Surrogate-model predictions

| Formula | Method | Remark | Work of separation W_sep [J/m2] |
|---|---|---|---|
| film of cubic CsPbBr3(110) on InS(100) | ML-r2SCAN+rVV10 | - | 0.16 |
| film of Ag(110) on Y5Si3(10-10) | ML-r2SCAN+rVV10 | - | 2.29 |
| Cu(111) on Y-ended YB2(0001) (aluminium diboride structure) | ML-r2SCAN+rVV10 | this method has passed no lab check, and failed one on pairs that react | 2.96 |
| Pt3Sn(111) on an aluminium diboride-type ScB2(10−11) substrate | ML-r2SCAN+rVV10 | this method has passed no lab check, and failed one on pairs that react | 3.21 |
| film of TmIn3(111) on TaP(001) | ML-r2SCAN+rVV10 | - | 3.38 |
| P42/mmc PtS(112) on P42/mnm MgF2(100) | ML-r2SCAN+rVV10 | - | 0.32 |
| film of NbRu(111) on GaAs(110) | ML-r2SCAN+rVV10 | this method failed a lab check: work of separation | 2.76 |
| film of CrO2(100) on NaBr(100) | ML-r2SCAN+rVV10 | this method failed a lab check: work of separation | 0.41 |